Machine-learning estimates for known or invented materials (not simulated directly):

amorphous Si53Ta47 oxide / ML-HSE (remark: a learned potential made the glass) / estimated bandgap energy with band tails included 5.11 eV
non-crystalline germanium-silicon-antimony-tellurium (31 at.% Ge, 5 at.% Si, 22 at.% Sb and 42 at.% Te) / ML-r2SCAN+D3 (remark: a learned potential made the glass) / estimated electronic band gap ignoring tail states 0.98 eV
amorphous Mg54S46 oxide / ML-r²SCAN (remark: a learned potential made the glass) / estimated bandgap energy with band tails included 4.26 eV
amorphous Si97Ti3 oxynitride with 6% N / ML-HSE (remark: a learned potential made the glass) / estimated bandgap energy with band tails included 4.48 eV
amorphous S35As11Se54 / ML-HSE (remark: a learned potential made the glass) / estimated electronic band gap ignoring tail states 2.46 eV
melt-quenched amorphous Ga2O3-Al2O3-Y2O3 (molar ratio 79:14:7) / ML-r²SCAN (remark: a learned potential made the glass) / estimated bandgap energy with band tails included 3.33 eV
non-crystalline gallium-arsenic-antimony-selenium (4 at.% Ga, 64 at.% As, 26 at.% Sb and 6 at.% Se) / ML-r2SCAN+D3 (remark: a learned potential made the glass) / estimated electronic band gap ignoring tail states 1.18 eV
non-crystalline germanium-silicon-antimony-selenium-sulfur (6 at.% Ge, 13 at.% Si, 10 at.% Sb, 54 at.% Se and 17 at.% S) / ML-HSE (remark: a learned potential made the glass) / estimated electronic band gap ignoring tail states 2.50 eV
amorphous Mg22Sb39Te39 / ML-HSE (remark: a learned potential made the glass) / estimated electronic band gap ignoring tail states 1.60 eV
non-crystalline Ge₃As₇ / ML-HSE (remark: a learned potential made the glass) / estimated electronic band gap ignoring tail states 1.63 eV
non-crystalline Sr-Mg-Y-O (cation ratio Sr:Mg:Y = 70:25:5) / ML-HSE (remark: a learned potential made the glass) / estimated bandgap energy with band tails included 3.94 eV
amorphous Si67Al19Ta14 oxynitride with 10% N / ML-HSE (remark: a learned potential made the glass) / estimated bandgap energy with band tails included 4.21 eV
non-crystalline Si₂₂.₂Al₁₁.₈Ta₄.₂O₄₀.₂N₂₁.₆ / ML-r²SCAN (remark: a learned potential made the glass) / estimated bandgap energy with band tails included 2.82 eV
non-crystalline Al₂₄.₉Si₉.₉Y₄.₇O₅₃.₃N₇.₃ / ML-HSE (remark: a learned potential made the glass) / estimated bandgap energy with band tails included 4.65 eV
non-crystalline silicon-antimony-selenium-sulfur (13 at.% Si, 4 at.% Sb, 78 at.% Se and 5 at.% S) / ML-r2SCAN+D3 (remark: a learned potential made the glass) / estimated electronic band gap ignoring tail states 1.69 eV
non-crystalline gallium-silicon-tellurium (42 at.% Ga, 22 at.% Si and 36 at.% Te) / ML-r2SCAN+D3 (remark: a learned potential made the glass) / estimated electronic band gap ignoring tail states 1.42 eV
amorphous As72La28 oxynitride with 35% N / ML-r²SCAN (remark: a learned potential made the glass) / estimated bandgap energy with band tails included 2.62 eV
non-crystalline Ge-Ta-Mg-O (cation ratio Ge:Ta:Mg = 37:36:27) / ML-r²SCAN (remark: a learned potential made the glass) / estimated bandgap energy with band tails included 3.81 eV
non-crystalline Si₃₁.₅Ti₃.₈Mg₂.₃O₄₁.₉N₂₀.₆ / ML-r²SCAN (remark: a learned potential made the glass) / estimated bandgap energy with band tails included 2.05 eV
non-crystalline Ta₁₃.₉Al₉.₇Si₈Ti₃.₁O₅₂.₉N₁₂.₄ / ML-HSE (remark: a learned potential made the glass) / estimated bandgap energy with band tails included 3.57 eV
non-crystalline Si₁₇.₉Al₁₀.₁Ta₉.₃O₃₉.₅N₂₃.₂ / ML-HSE (remark: a learned potential made the glass) / estimated bandgap energy with band tails included 3.52 eV
non-crystalline Si/Sc-doped Al₂O₃ (14 cation % Si and 4 cation % Sc) / ML-r²SCAN (remark: a learned potential made the glass) / estimated bandgap energy with band tails included 4.26 eV
amorphous Y42Si33Al25 oxynitride with 15% N / ML-r²SCAN (remark: a learned potential made the glass) / estimated bandgap energy with band tails included 3.72 eV
non-crystalline silicon-arsenic-selenium (44 at.% Si, 8 at.% As and 48 at.% Se) / ML-r2SCAN+D3 (remark: a learned potential made the glass) / estimated electronic band gap ignoring tail states 1.96 eV